| Compound | Symmetry | Theory | Remark | Result |
|---|---|---|---|---|
| tetragonal Ca2F6Mg | I4/mmm | ML-HSE06 | - | high-frequency relative permittivity 2.08 |
| monoclinic C3Mn7N5Nb3Sc | P21/m | ML-PBEsol | - | ΔHf -0.69 eV/atom |
| Co3Ni gate electrode on HfO2 | - | ML-r2SCAN | a learned potential made the glass; this method failed a lab check | effective work function 4.29 eV |
| AlTa2O6 | C2/c | ML-r2SCAN | - | high-frequency relative permittivity 6.14 |
| CaCuF4 | R3m | ML-r²SCAN+U | - | me* 15.2 m_e |
| tetragonal KNpO4Rb | I4mm | ML-r2SCAN | - | bulk modulus B 62 GPa |
| HgO/Zn0.75Cd0.25O heterostructure grown on ZnO(0001) | - | ML-HSE06 + spin-orbit coupling | this method failed a lab check | conduction band offset (Cd0.25Zn0.75O relative to HgO) 0.48 eV |
| In0.125Al0.4375Ga0.4375Sb/MgSe heterostructure grown on InAs(001) | - | ML-HSE06 + spin-orbit coupling | this method failed a lab check | conduction band offset (MgSe relative to In0.125Al0.4375Ga0.4375Sb) -0.13 eV |